crystal & symmetry & method & remark & result \\
\hline
tetragonal Y$_4$ScSb$_5$ & No. 87 & ML-r2SCAN+rVV10 & - & formation energy E$_f$ calculated with spin–orbit coupling (SOC) -1.3 eV atom⁻¹ \\
monoclinic In$_8$Ga$_2$Bi & No. 12 & ML-r²SCAN & - & lightness in the CIE L*a*b* color space 94 \\
amorphous In55Co26Sn14W5 oxide & - & ML-r2SCAN+rVV10 & a learned potential made the glass & average coordination number of the cations 5.5 \\
orthorhombic CrV & No. 67 & ML-r²SCAN & - & solar absorptance of an opaque sample 39 % \\
hexagonal VFSi & No. 194 & ML-r²SCAN & - & interband part of Im ε(ω) at a photon energy of 3 eV 9 \\
triclinic Ca$_2$Te$_2$S$_5$ & No. 2 & ML-HSE & - & sub-bandgap reflectance 0.25 \\
PdMg3Sn & C2/m & ML-r²SCAN & - & interband part of Im ε(ω) at a photon energy of 0.5 eV 54 \\
monoclinic Ra$_2$SnH$_{14}$Se$_{10}$O$_{20}$ & No. 5 & ML-r2SCAN and r2SCAN+rVV10 & - & real part of the refractive index 1.8 \\
Rb3TlTh2Se6 & C2/m & ML-r2SCAN+rVV10 shifted to the HSE06 gap & - & lowest photon energy with direct absorption coefficient α$_{dir}$ ≥ 10 μm⁻¹ 3.3 eV \\
trigonal Ba$_3$CeTi$_2$O$_9$ & No. 164 & ML-r²SCAN & - & energy separation between the two highest valence bands 0.00 eV \\
tetragonal CoNbMoO$_6$ & No. 102 & ML-r2SCAN+U & - & estimated E$_g$^dir 1.4 eV \\
orthorhombic Ti$_4$Co$_{17}$SiB$_2$ & No. 65 & ML-r²SCAN & - & largest atomic magnetic moment 1.6 μB \\